Estimates, from a fitted model

ML-estimated Debye temperature [kelvin]:
cubic Ta-Zr compound Ta0.96Zr0.04 (space group Im-3m) = 260
Ca6Mg3FeAgAs7 = 300
nickel dihydride = 590
AlSi2YMo2 = 460
PrAs3Pt = 270
NbAsTiV = 420
aluminum gallium sodium silicide (Al0.96Ga0.04NaSi) = 370
Sm-Pb-Pt compound SmPbPt = 200
monoclinic titanium(IV) nitride (space group C2/m) = 770
MoTe0.51Se1.49 = 240
Si3Ni2Mo = 530
neodymium tantalum gallium nitride (Nd3Ta2Ga2N3) = 330
Mn3Ge2Se6 = 200
Al-Pb compound Al5Pb3 = 190
H4Pd2O = 270
SrAl12Ir4 (space group Im-3) = 390
cubic Ti-Sn compound TiSn (space group P213) = 320
indium iron antimonide (In0.9Fe0.1Sb) = 200
HfTaTiFeHo = 240
lanthanum manganese arsenide (La0.2Mn1.8As) = 320
lanthanum vanadium antimonide (LaV2Sb2) = 240
hexagonal zirconium tantalum aluminum carbide (Zr0.08Ta1.92AlC) (space group P63/mmc) = 430
tetragonal magnesium manganese hafnium phosphide (Mg0.3225Mn1.8275Hf5P2) (space group P4/mbm) = 320
Ni-V compound Ni0.68V0.32 = 480
ScTeSi = 290
CaPPt = 290
Sr4Eu3Fe6Si6Ge2 = 290
lead copper ruthenium oxide (PbCu3Ru4O12) = 450
Sc-Tl-Cu compound ScTlCu4 = 310
InSnO3 = 330
niobium zinc germanide (NbZnGe2) = 410
ClF5 = 180